ML-r2SCAN+SOC gives Zr3ThS8 in No. 164 a SOC-induced valence-band spin splitting of 0.00 meV. ML-r2SCAN+SOC gives Rb2SiAs2 in No. 72 a SOC-induced valence-band spin splitting of 0.00 meV. ML-r2SCAN+SOC predicts that C16H18N2Pd9 in No. 1 has a SOC-induced valence-band spin splitting of 15.25 meV. ML-r2SCAN+SOC gives Al4Si3O12 in Fm-3m a SOC-induced valence-band spin splitting of 0.00 meV. ML-r2SCAN+SOC predicts that C32H24Br4N8O10Mg in No. 2 has a SOC-induced valence-band spin splitting of 0.00 meV. ML-r2SCAN+SOC predicts that Bi3NaO4Cl2 in No. 38 has a SOC-induced valence-band spin splitting of 17.26 meV. ML-r2SCAN+SOC predicts that AuPdCs5O2 in No. 8 has a SOC-induced valence-band spin splitting of 12.06 meV. ML-r2SCAN+SOC predicts that AlIn2SbTe6 in No. 15 has a SOC-induced valence-band spin splitting of 0.00 meV. ML-r2SCAN+SOC gives PtCdO3 in No. 63 a SOC-induced valence-band spin splitting of 0.00 meV. ML-r2SCAN+SOC gives WTiPdO6 in No. 163 a SOC-induced valence-band spin splitting of 0.00 meV. ML-r2SCAN+SOC gives C30H36Se4 in No. 8 a SOC-induced valence-band spin splitting of 6.44 meV. ML-r2SCAN+SOC predicts that Rb3NbO8 in No. 121 has a SOC-induced valence-band spin splitting of 0.01 meV. ML-r2SCAN+SOC gives TcNa2RbO4 in No. 35 a SOC-induced valence-band spin splitting of 0.23 meV. ML-r2SCAN+SOC predicts that AlNiLiH6 in No. 173 has a SOC-induced valence-band spin splitting of 0.74 meV. ML-r2SCAN+SOC gives Li2CaH4 in I4/mmm a SOC-induced valence-band spin splitting of 0.00 meV. ML-r2SCAN+SOC predicts that Ga2SrO4 in No. 40 has a SOC-induced valence-band spin splitting of 0.00 meV. ML-r2SCAN+SOC predicts that Bi2TeS2 in No. 71 has a SOC-induced valence-band spin splitting of 0.00 meV. ML-r2SCAN+SOC gives AgSbCl6 in No. 12 a SOC-induced valence-band spin splitting of 0.00 meV. ML-r2SCAN+SOC gives C4Sc4N8O2 in No. 14 a SOC-induced valence-band spin splitting of 0.00 meV. ML-r2SCAN+SOC gives PtFeTi2Sb2 in No. 122 a SOC-induced valence-band spin splitting of 0.06 meV. ML-r2SCAN+SOC gives RbBi2S4 in P-1 a SOC-induced valence-band spin splitting of 0.00 meV. ML-r2SCAN+SOC gives Li2CsAs in No. 59 a SOC-induced valence-band spin splitting of 0.00 meV. ML-r2SCAN+SOC gives H33WC27O5F2 in No. 5 a SOC-induced valence-band spin splitting of 2.23 meV. ML-r2SCAN+SOC predicts that ScYB6S12 in No. 10 has a SOC-induced valence-band spin splitting of 0.00 meV. ML-r2SCAN+SOC predicts that In2KCsO4 in No. 5 has a SOC-induced valence-band spin splitting of 0.33 meV. ML-r2SCAN+SOC gives Rb12Li8Cu3Sb8Au in No. 166 a SOC-induced valence-band spin splitting of 0.00 meV. ML-r2SCAN+SOC gives PSnSbCu in No. 9 a SOC-induced valence-band spin splitting of 32.36 meV. ML-r2SCAN+SOC gives C6I5N3 in No. 11 a SOC-induced valence-band spin splitting of 0.00 meV. ML-r2SCAN+SOC gives Bi2Si2O7 in P21/c a SOC-induced valence-band spin splitting of 0.00 meV. ML-r2SCAN+SOC gives ThCaO3 in No. 63 a SOC-induced valence-band spin splitting of 0.00 meV. ML-r2SCAN+SOC predicts that Ga2AsN in P-4m2 has a SOC-induced valence-band spin splitting of 0.03 meV. ML-r2SCAN+SOC predicts that PdLa2CaO6 in No. 14 has a SOC-induced valence-band spin splitting of 0.00 meV.